Properties predicted by machine learning for real and hypothetical materials (not calculations)

At the ML-r2SCAN+rVV10 level, TiO₂/Ta₂O₅-doped HfO₂ glass (7.4 mol% TiO₂ and 5.3 mol% Ta₂O₅) (remark: a learned potential made the glass) shows a density of 9.00 g/cm³. At the ML-r2SCAN+rVV10 level, amorphous Zn64Sn30Al6 oxide (remark: a learned potential made the glass) shows a density of 5.90 g/cm³.